# Values estimated by a neural network (not simulated directly)

When K2PO2N (space group Cmc21) is calculated with ML-r²SCAN, the conduction-band effective mass is 0.50 m_0.

When a-Al2O3-SnO2-SiO2-ZrO2 (22.7 mol% SnO2, 18.4 mol% SiO2 and 17 mol% ZrO2, balance Al2O3) is calculated with ML-r²SCAN (remark: a learned potential made the glass), the total dielectric constant (electronic + ionic) is 10.4.

When the YIr/H-terminated diamond(110) contact is calculated with ML-r²SCAN, the areal energy density of the interface is 0.29 J/m2.

We ran ML-r2SCAN+rVV10 on W(110) [Im-3m]/SrHfO3(010) [Pnma], lattice match 3 (remark: this method failed a lab check) and found that its interface separation energy is 1.82 J/m2.

We ran ML-HSE on YMg3Al2N5 (space group I4/m) and found that its electronic part of the relative permittivity (εel) is 4.92.

When C7H12Cl3NO4 (space group Pc) is calculated with ML-HSE, the electronic part of the relative permittivity (εel) is 2.45.

When amorphous Si89Fe11 oxynitride with 30% N is calculated with ML-r²SCAN (remark: a learned potential made the glass), the estimated bandgap with tail states is 2.61 eV.

We ran ML-r²SCAN on ReNaN2 (space group R3m) and found that its conduction-band effective mass is 0.65 m_0.

When Cu8CdZn3Ba3P2 (space group C2) is calculated with ML-r2SCAN+rVV10, the ΔHf is -0.29 eV/atom.

When Y2Co2Hg (space group Immm) is calculated with ML-r2SCAN, quasi-harmonic to first order, the mean linear thermal expansion coefficient at room temperature from r2SCAN is 13.1 ppm/°C.

When CrRbP2Se3S4 (space group C2) is calculated with ML-r2SCAN+rVV10, the estimated electronic band gap is 1.93 eV.

When Al3Au4 (space group Im-3m) is calculated with ML-r²SCAN, the modulus of elasticity in shear is 30.4 GPa.

When ZnSr2As2 (space group P-6m2) is calculated with ML-r2SCAN+rVV10, the estimated electronic band gap is 0.55 eV.

We ran ML-r²SCAN on Sr3B2Se6 (space group C2/c) (at 300 K) and found that its lattice contribution to thermal conductivity in the isotopically pure limit is 1.08 W/(m·K).

We ran ML-r²SCAN on the Tc3Rh–a-ZrO2 interface (remark: a learned potential made the glass) and found that its unrelaxed Wad is 2.46 J/m2.

When Rb5Ti8O18 (space group Pm) is calculated with ML-r²SCAN, the modulus of elasticity in shear is 33.1 GPa.

When the (101) face of Sc3AsS3 (space group P41) is calculated with ML-RPBE, the RPBE adsorption energy of H is 0.22 eV.

We ran ML-HSE on the (10-10) face of Ce2P2S (space group P-3m1) (from the bulk band edges) and found that its valence band maximum below the vacuum level is 4.96 eV.

When the Nb3Sb/diamond(100) contact is calculated with ML-r2SCAN with HSE06 band edges (remark: this method failed a lab check), the Schottky barrier Φn is 3.88 eV.

When CuSrSeF (space group C2) is calculated with ML-r²SCAN, the hole effective mass mh* is 1.14 m_0.

We ran ML-HSE06 + SOC on the Hg0.1875Cd0.25Mg0.5625Te–CdTe heterointerface, coherently strained to (110)-oriented CdTe (remark: this method failed a lab check) and found that its valence band offset of Hg0.1875Cd0.25Mg0.5625Te with respect to CdTe is -0.25 eV.

When Sm3ONTe2 (space group P1) is calculated with ML-HSE (remark: 4f levels left out), the estimated electronic band gap is 2.20 eV.

We ran ML-r2SCAN with HSE06 band edges on the point defect Mg_Ga in ordered Ga0.25Al0.75As (space group P-43m) (in the growth that favours it most) (remark: further charges may be stable) and found that its energy of defect formation with the Fermi level at the gap centre is 0.33 eV.

When Cu2VSiSe3S (space group Cm) is calculated with ML-r²SCAN, the hole effective mass mh* is 2.27 m_0.

We ran ML-r²SCAN on Ga3Y8Se4S (space group R-3m) and found that its modulus of elasticity in shear is 41.3 GPa.

We ran ML-r²SCAN on ordered HgAs1.5P0.5 (space group P21) (remark: without LO-TO splitting) and found that its highest-frequency Γ mode without LO–TO splitting is 394 cm^-1.

When a-SnO2-GeO2-In2O3 (33 mol% GeO2 and 13.6 mol% In2O3, balance SnO2) is calculated with ML-r2SCAN with HSE06's shift (remark: a learned potential made the glass; this method failed a lab check), the estimated Eg (Tauc) is 2.50 eV.

When Pt16SnCa7O40 (space group C2) is calculated with ML-r²SCAN, the r2SCAN electronic dielectric constant is 6.35.

We ran ML-r2SCAN+rVV10 with HSE06 band edges on HfO2(010) [Pbca] on top of WO3(001) [P4/nmm] and found that its valence band offset of HfO2 with respect to WO3 is 0.32 eV.

We ran ML-r²SCAN on Zn4RaSi2N6 (space group P21) and found that its bulk modulus B is 150 GPa.

When V3GeB (space group Cmm2) is calculated with ML-GGA-PBEsol, the intrinsic resistivity at 300 K is 43.7 μΩ·cm.

When a-Si0.86Ti0.14OxNy (N/(N+O) = 0.14) is calculated with an ML model of a learned potential, the mass density (ρ) is 2.45 g/cm3.